{"compound": "Mn3Pd17Pt4Au", "space_group": "P3m1, trigonal", "method": "ML-r²SCAN", "estimated band gap [eV]": 0.00}